amorphous Zr51Sr49 oxide by ML-r2SCAN+rVV10 (remark: a learned potential made the glass) → density 4.84 g/cm³
Te₈PdBr₂Cl₆ in P1 by ML-r2SCAN+rVV10 → mean electron effective mass 1.32 electron masses
F-43m ZnTe(110) on Imma SiB3(100), fit 2 by ML-r2SCAN+rVV10 (remark: this method failed a lab check) → work of separation 1.69 J/m²
kesterite Ag₂FeSnS₄, S-on-Fe antisite by ML-r2SCAN+rVV10 with HSE06 band edges (remark: further charges may be stable) → transition level above valence band (0/-1) 0.93 eV
TiN(110)–1L ZrNCl interface by ML-r2SCAN+rVV10 → unrelaxed work of separation 1.18 J/m²
YRuIn2 in Cmcm by ML-DFT-r2SCAN → shear modulus 31.6 GPa
a-SiO₂/a-HfO₂ (oxide layer: 75% Pr + 25% Sn) by ML-DFT-r2SCAN (remark: a learned potential made the glass; this method failed a lab check; the HfO2 is largely crystalline) → threshold shift -0.490 V
Sc4GeS2 in Cmcm, (130) surface by an ML model of the study of adsorption in HSE06+D4 (starting from r2SCAN's structures) → adsorption energy of CO by HSE06+D4 -2.33 eV
NaCaP in P-62m, (11-21) surface by ML-r2SCAN+rVV10 → surface energy 0.89 J/m²
Al–La–Hf–Si–O–N glass (16.5 at.% Al, 10 at.% La, 8.5 at.% Hf, 3.5 at.% Si, 57.2 at.% O and 4.3 at.% N) by ML-r2SCAN+rVV10 (remark: a learned potential made the glass) → density 5.58 g/cm³
Ga₂OF₄ in P3̄c1, F-on-Ga antisite by ML-DFT-HSE06 (remark: further charges may be stable) → transition level above valence band (+1/0) 1.78 eV
Sc2GeO5 in Pnnm by ML-r2SCAN, quasi-harmonic to first order → mean linear thermal expansion at 300 K by r2SCAN 5.1 10⁻⁶/K
Hf–Ca–B–O glass (25.5 at.% Hf, 10 at.% Ca, 1.5 at.% B and 63.1 at.% O) by ML-r2SCAN with HSE06's shift (remark: a learned potential made the glass; this method failed a lab check) → estimated Tauc gap 5.60 eV
MgCu₂Al in Fm3̄m by ML-DFT-r2SCAN → plasma frequency 8.06 eV
Ti₅Cr₇CoPd₇ in P6/mmm by ML-DFT-PBEsol → resistivity at 300 K 95 μΩ cm
WO3 in P21/c, interstitial K by an ML model of the study of a defect (r2SCAN, against HSE06's band edges) (remark: further charges may be stable) → defect's formation energy in mid-gap, under the growth that favours it -0.05 eV
La₃CuSiS₇ in P6₃, (101̄2)-oriented surface by ML-DFT-r2SCAN → ionization potential 4.79 eV
La3ONSe2 in C2/m, at 300 K by ML-DFT-r2SCAN → isotopically pure lattice thermal conductivity 2.95 W/(m K)
ringwoodite (dimagnesium silicate), O-site N by ML-DFT-HSE06 (remark: further charges may be stable) → transition level above valence band (0/-1) 3.32 eV
LaPd₅Si₇ in Imm2 by ML-DFT-r2SCAN → plasma frequency 3.04 eV
In(001)–1L InSe interface by ML-r2SCAN+rVV10 → unrelaxed work of separation 0.32 J/m²
a-Al₂O₃–MoSi interface by ML-DFT-r2SCAN (remark: a learned potential made the glass; this method failed a lab check) → effective work function 4.20 eV
elemental manganese in P4₁32, dilute W solute by ML-DFT-r2SCAN → heat of solution from its element 0.62 eV
Cu₂CdSnTe₃Hf in Cm, (010)-oriented surface by ML-DFT-r2SCAN → surface energy 0.49 J/m²